Rough figures, taken from calculations and perturbed at random

Formula	System	Functional	Result
silicon	nearest-neighbor pair of an extra, interstitial hydrogen atom and platinum substituting for silicon	approximate HSE06	location of ε(+1/0) above the valence band edge 0.32 eV
corundum (Al2O3)	nearest-neighbour pair of a single C atom replacing Al and Ca occupying one Al site	approximate HSE06	fixed-charge binding energy for C_Al(+1) + Ca_Al(-1) → C_Al–Ca_Al(0) 0.66 eV